crystal; symmetry; method; ρ × λ (best axis) [×10⁻¹⁶ Ω m²]
intermetallic Ca₂Pt₄AgIn₃; P4̄m2; ML-DFT-r2SCAN; 16.0
CaCd2Fe3Cu7Sb11; Cmc21; ML-DFT-r2SCAN; 27.6
TbTm7TeMo6O8; R-3; ML-DFT-r2SCAN; 31.9
NaNi6SiAs3; P-6m2; ML-DFT-r2SCAN; 13.0
intermetallic SrPd₂ZnAl; P6̄2m; ML-DFT-r2SCAN; 11.7
ScNbGe; Pnma; ML-DFT-r2SCAN; 17.7
intermetallic Mn₃RhCu₄; Pmmm; ML-DFT-r2SCAN; 12.9
La₆MgCd₃Si₉Ge₃; C2/m; ML-DFT-r2SCAN; 25.8